Estimates, from a fitted model

Columns: ML-estimated formation enthalpy [eV/atom]; ML-estimated highest optical phonon frequency [cm⁻¹]; ML-estimated thermal conductivity [W/m·K]; ML-estimated bulk modulus [GPa]
SeF4 (selenium tetrafluoride): -1.7, 756, 1.28, 11
CuH8Cl2S4: -0.38, 2886, 1.50, 17
TlNi3BC3O11: -1.6, 1675, 2.57, 90
Ni2PtSn: -0.36, 231, 39.4, 190
Fe3As0.5Sb0.5: -0.08, 293, 8.3, 110
EuBr3 (europium(III) bromide): -2.0, 183, 1.14, 24
NaNdPdO3: -2.2, 591, 3.01, 100
C3Si2 (P4/mbm): -0.17, 1008, 244, 230
Ca5As3H (P63/mcm): -1.2, 607, 2.03, 50
NdCo0.68Cu0.32O2.985: -2.5, 637, 3.27, 160
CeRb2AgCl6: -2.2, 255, 0.60, 24
Mg2NI: -1.0, 535, 3.50, 66
YLa2: -0.04, 133, 10.1, 32
CsIBr2 (cesium dibromoiodide): -1.2, 189, 0.413, 9
TbGdO3: -3.8, 604, 2.25, 150
BaAgBrO: -1.8, 450, 1.29, 39
VBrF8: -2.0, 806, 0.99, 12
cubic Ti0.99Hf0.01H1.5 (#225): -0.45, 1379, 20.5, 140
Sr0.52Ca0.48F2: -4.2, 353, 4.35, 73
FeSCl: -0.8, 454, 4.95, 30
TmRu2: -0.34, 280, 14.1, 180
AlPdC: -0.25, 739, 20.2, 170
MnGeSe3 (P-1): -0.55, 331, 2.52, 36
CaP4: -0.60, 498, 3.05, 46